ML-r2SCAN predicts that a largely disordered IrY gate on a-Al2O3 (remark: a learned potential made the glass; this method failed a lab check) has an EWF of 3.40 eV.
ML-r2SCAN predicts that a Ru3Os gate on a-SiO2 (remark: a learned potential made the glass; this method failed a lab check) has an EWF of 4.41 eV.
ML-r2SCAN predicts that crystalline AlTi on amorphous HfO2 (remark: a learned potential made the glass; this method failed a lab check) has an EWF of 3.72 eV.
ML-r2SCAN predicts that a Nb3Ir gate on a-SiO2 (remark: a learned potential made the glass; this method failed a lab check) has an EWF of 3.98 eV.
ML-r2SCAN predicts that a Ba3Co gate on a-ZrO2 (remark: a learned potential made the glass; this method failed a lab check) has an EWF of 3.54 eV.
ML-r2SCAN predicts that a largely disordered NbMg gate on a-Al2O3 (remark: a learned potential made the glass; this method failed a lab check) has an EWF of 3.46 eV.
ML-r2SCAN gives a Sn3Pt gate on a-ZrO2, with 7 O/nm² at the interface (remark: a learned potential made the glass; this method failed a lab check) an EWF of 4.79 eV.
ML-r2SCAN gives a crystalline PdRe gate on a-HfO2 (remark: a learned potential made the glass; this method failed a lab check) an EWF of 4.57 eV.
ML-r2SCAN predicts that Rh3Ir on amorphous ZrO2 with 4.5 O/nm² between them (remark: a learned potential made the glass; this method failed a lab check) has an EWF of 5.37 eV.
ML-r2SCAN gives a crystalline WZrN2 gate on a-Al2O3, with 2 O/nm² at the interface (remark: a learned potential made the glass; this method failed a lab check) an EWF of 4.61 eV.
ML-r2SCAN predicts that a FeMo gate on a-Al2O3, with 4.5 O/nm² at the interface (remark: a learned potential made the glass; this method failed a lab check) has an EWF of 4.64 eV.
ML-r2SCAN gives a crystalline Ti3AlN4 gate on a-Al2O3 (remark: a learned potential made the glass; this method failed a lab check) an EWF of 3.26 eV.
ML-r2SCAN gives a crystalline W3NiN4 gate on a-HfO2 (remark: a learned potential made the glass; this method failed a lab check) an EWF of 4.54 eV.
ML-r2SCAN predicts that YW on amorphous ZrO2 (remark: a learned potential made the glass; this method failed a lab check) has an EWF of 3.55 eV.
ML-r2SCAN gives a crystalline Pd3AlC4 gate on a-Al2O3, with 2 O/nm² at the interface (remark: a learned potential made the glass; this method failed a lab check) an EWF of 4.19 eV.
ML-r2SCAN gives a crystalline Ti3Ta gate on a-HfO2, with 7 O/nm² at the interface (remark: a learned potential made the glass; this method failed a lab check) an EWF of 3.76 eV.
ML-r2SCAN predicts that a crystalline Fe3Nb gate on a-ZrO2 (remark: a learned potential made the glass; this method failed a lab check) has an EWF of 3.95 eV.
ML-r2SCAN gives a Ga3Mg gate on a-HfO2 (remark: a learned potential made the glass; this method failed a lab check) an EWF of 3.49 eV.
ML-r2SCAN gives a Ca3Ru gate on a-Al2O3, with 2 O/nm² at the interface (remark: a learned potential made the glass; this method failed a lab check) an EWF of 3.20 eV.
ML-r2SCAN predicts that a crystalline Hf3WC4 gate on a-Al2O3 (remark: a learned potential made the glass; this method failed a lab check) has an EWF of 3.80 eV.
ML-r2SCAN gives Nb3Rh on amorphous Al2O3 (remark: a learned potential made the glass; this method failed a lab check) an EWF of 3.95 eV.
ML-r2SCAN predicts that a largely disordered IrLu gate on a-HfO2 (remark: a learned potential made the glass; this method failed a lab check) has an EWF of 3.60 eV.
ML-r2SCAN gives crystalline Tc on amorphous HfSiO4 (remark: a learned potential made the glass; this method failed a lab check) an EWF of 4.53 eV.
ML-r2SCAN gives a crystalline Nb3YC4 gate on a-HfSiO4, with 2 O/nm² at the interface (remark: a learned potential made the glass; this method failed a lab check) an EWF of 3.92 eV.